Estimates from a network trained on simulations for known or invented materials (not calculations)

amorphous As61Ta25Al14 oxide by ML-r2SCAN (remark: a learned potential made the glass) -> estimated gap with tail states 3.54 eV